# Machine-learning estimates for materials that may not exist

With ML-r²SCAN+rVV10, we obtain for Cu2O4S2Sb2Y (I4/mmm, tetragonal) a plasma frequency of 1.89 eV.
With ML-r2SCAN meta-GGA, we obtain for the a-SiO2/tin oxide/a-HfO2 heterostructure (remark: a learned potential made the glass; this method failed a lab check; the HfO2 is largely crystalline) a shift in threshold voltage of -0.016 V.
Calculations on GeMg2O6Sn (R3, rhombohedral) with ML-r2SCAN meta-GGA yield an optical permittivity ε_opt of 3.64.
Calculations on IrNi4O16Pt3 (I4_1md, tetragonal) with ML-HSE06 hybrid DFT yield a predicted Eg of 0.00 eV.
Calculations on non-crystalline Hf0.65W0.23Al0.12O0.868N0.868 with ML-r²SCAN+rVV10 (remark: a learned potential made the glass) yield a Young's modulus of 150 GPa.
Calculations on CaO6Rb2Se2 (R-3m, rhombohedral) with ML-r²SCANh yield a predicted Eg of 5.79 eV.
Calculations on BaCa3Ta2Ir2O12 (C2/m) with ML-r2SCAN meta-GGA yield a total (electronic + ionic) dielectric constant of 23.3.
With ML-r²SCAN+U, we obtain for B3FeO6(0001) (P6_3/mmc, hexagonal) a surface energy of 0.31 J/m2.
Calculations on C5H7N11O6 (P-1, triclinic) with ML-HSE06 hybrid DFT yield a predicted Eg of 3.14 eV.
Calculations on Fm-3m Ag(111) on Fm-3m CaSe(100) with ML-r²SCAN+rVV10 (remark: this method failed a lab check) yield a W_sep of 0.77 J/m2.
Calculations on a cubic RuAl(100)/cubic PbS(110) stack with ML-r²SCAN+rVV10 with HSE06 band edges (remark: this method failed a lab check) yield a ΦBn of -0.04 eV.
With ML-r²SCAN with HSE06's shift, we obtain for non-crystalline Y0.96Ga0.04O0.704N0.531 (remark: a learned potential made the glass; this method failed a lab check) a predicted optical gap E_opt from Tauc extrapolation of 3.01 eV.
Calculations on CGaTa2 (P6_3/mmc, hexagonal) with ML-r2SCAN meta-GGA yield a direction-averaged coefficient of linear thermal expansion (CLTE) at 300 K of 6.6 ×10⁻⁶ K⁻¹.
With ML-r2SCAN meta-GGA, we obtain for Ba8O48SnSr8Ti15 (I4mm, tetragonal) a hole effective mass of 1.75 m_e.
Calculations on MnSr2Te3(001) (Pnma, orthorhombic) with ML-r2SCAN meta-GGA yield a surface energy of 0.42 J/m2.
Calculations on AsBiCs2Sr2 (P4mm, tetragonal) (at a temperature of 300 K) with ML-r2SCAN meta-GGA yield an isotopically pure lattice thermal conductivity of 0.70 W/m·K.
With ML-r2SCAN meta-GGA, we obtain for Ir4Mn3V (P-4m2, tetragonal) an enthalpy of formation of -0.48 eV atom⁻¹.
With ML-r2SCAN meta-GGA, we obtain for a V3Nb electrode on a-ZrO2 (remark: a learned potential made the glass; this method failed a lab check) an effective work function of 3.91 eV.
Calculations on crystalline Mo3Zr on amorphous ZrO2 with 7 O/nm² between them with ML-r2SCAN meta-GGA (remark: a learned potential made the glass; this method failed a lab check) yield an effective work function of 3.95 eV.
With ML-r2SCAN meta-GGA, we obtain for a pair of Rh_Pd and Pd_Rh antisite defects in AsCu3Pd5RhZn (P4/mmm, tetragonal) (charge: 0) a defect formation energy E_form of a closely spaced antisite pair of -0.02 eV.
Calculations on Hg0.5Cd0.5S0.625Se0.375/In0.375Al0.625P0.125Sb0.875 on InAs(110) with ML-HSE06+SOC (remark: this method failed a lab check) yield a CBO (In0.375Al0.625P0.125Sb0.875 − Hg0.5Cd0.5S0.625Se0.375) of 1.48 eV.
With ML-r²SCAN+rVV10, we obtain for non-crystalline N49Ta33H18 (mass density 2.062 g cm⁻³) (remark: a learned potential made the glass) a Young's modulus of 144 GPa.
With ML-r2SCAN meta-GGA, we obtain for In13Sn3 (Amm2, orthorhombic) a predicted Eg of 0.00 eV.
With ML-r2SCAN meta-GGA, we obtain for Ga2Gd3GeMgO15Sc3 (P2_1, monoclinic) a total (electronic + ionic) dielectric constant of 17.2.
Calculations on Ni14AlAs (P4/mmm) with ML-r2SCAN meta-GGA yield an enthalpy of formation of -0.11 eV atom⁻¹.
Calculations on BiCl12SbTl4 (I4_1/amd, tetragonal) (at a temperature of 300 K) with ML-r²SCAN+rVV10 yield an isotopically pure lattice thermal conductivity of 0.307 W/m·K.
With ML-r2SCAN meta-GGA, we obtain for Au2In3Rh4ScZr2 (P1, triclinic) a K0 of 152 GPa.
Calculations on the (112) surface of HfNb2O5 (Immm) with ML-r2SCAN meta-GGA yield a surface energy of 1.17 J/m2.
Calculations on Ti5Se4S (Immm) with ML-r2SCAN meta-GGA yield a predicted Eg of 0.00 eV.
With ML-r2SCAN meta-GGA, we obtain for FeAuRh2 (P4/mmm) a plasma frequency of 5.57 eV.
With ML-r²SCAN+rVV10, we obtain for Ti2As (Pnma) (remark: without LO-TO splitting) an ω_max(Γ) of 334 cm^-1.
With ML-r²SCAN with HSE06 band edges, we obtain for N_Te in K2O3Te (P-3, trigonal) (remark: further charges may be stable) a (0/-) CTL above the VBM of 2.71 eV.